To the reader: each result here is what a machine-learned model estimates the named functional would give, not a calculation or measurement. Some random noise has been added.

The ML-r²SCAN+rVV10 data give the relaxed interfacial work of separation for the In(101)/β-gallia-type Al2O3(100) boundary decorated with 13.0 atoms of C per square nanometre (remark: this method failed a lab check: a work of adhesion's change between two substrates) as about 0.32 J m⁻².
The ML-HSE06 hybrid DFT number for the pair binding energy (neutral defects, > 0 is attractive) of a Sc substitutional on Si complexed with a Br substitutional on Si in zincblende Si0.5Ge0.5 (long-range-ordered alloy) is 1.3 eV.
The ML-HSE06 hybrid DFT number for the pairing energy (neutral pair from neutral constituents, energy cost of separating the pair) of the (Moᵢ–As_{O}) defect complex in hafnon (HfSiO₄) is 5.23 eV.
For the Au(001)/NaCl(110) interface with Mn at an areal density of 9.1 nm^-2 (remark: this method failed a lab check: a work of adhesion's change between two substrates), we find the ML-r²SCAN+rVV10 film-substrate work of separation (including relaxation, with the impurity remaining on the surface where it is more stable) to be about 0.9 J m⁻².
Entry for a complex of a Na-for-Ge substitution and the S interstitial in zinc blende SiGe (F-43m, an ordered alloy): ML-HSE06 hybrid DFT pairing energy (> 0 is attractive) for neutral defects = about 2.9 eV.
In ML-HSE06 hybrid DFT, the binding energy Eb for neutral pair from neutral constituents (energy cost of separating the pair) associated with a chromium–lithium defect pair (Cr_Si–Li_Si) in β-trisilicon tetranitride (P63/m) is 2.28 eV.
Result for Sr on Si's site next to interstitial Hf in diamond cubic Si (Fd-3m), ML-HSE06 hybrid DFT level, binding energy (positive if they attract) (between neutral defects): 3.0 eV.
The ML-r2SCAN meta-GGA interface segregation energy (referenced to the dopant inside the semiconductor, negative if the best interface site attracts it) for one C atom in an interstitial position at the junction of PtSn4 (relaxed from COD 1522862) and Si(110) (remark: an idealized interface) is about -1.39 eV.
When α-cristobalite-type SiO2(101) coated with Co(0001), with C at 0.44 monolayer coverage at the boundary (remark: not checked against measurements) is treated with ML-r2SCAN meta-GGA, the work of separation after relaxation is about 0.2 J m⁻².
Question: For Ag(111) on B-terminated W2B(001) with 9.7 Mg atoms per square nanometre where the two meet (remark: not checked against measurements), what is the relaxed work of separation (impurity left on the energetically preferred surface) in ML-r2SCAN meta-GGA? Answer: 1.91 J m⁻².
For the Ca-Re pair (Ca_Ge–Re_Si) in zinc-blende SiGe (an ordered alloy), the ML-HSE06 hybrid DFT pair binding energy (energy cost of separating the pair) for neutral pair from neutral constituents is 2.10 eV.
Applied to the Ba(Si)-Cu(Si) complex in diamond cubic elemental silicon, ML-HSE06 hybrid DFT gives the E_bind for neutral defects (positive means attraction) as 2.0 eV.
The predicted interfacial work of separation for the W(110)-on-V2C(111) interface carrying a sheet density of 1.1e15 S atoms per cm² (remark: not checked against measurements), using ML-r2SCAN meta-GGA, is 1.9 J m⁻².
Checked the ML-HSE06 hybrid DFT E_b for neutral pair from neutral constituents (energy cost of separating the pair) for Hf(i)-Mn(i) in gallium phosphide and got about 1.7 eV.
As for Zr2Si on Si(111) with the Ti interstitial at the interface (remark: an idealized interface), the bulk-to-interface segregation energy with ML-r2SCAN meta-GGA comes out at -1.4 eV.
Within ML-HSE06 hybrid DFT, the complex binding energy for neutral pair from neutral constituents (energy released on pairing) for Cd on Ge's site next to Re on Ge's site in diamond-cubic Ge (Fd-3m) comes to 0.1 eV.
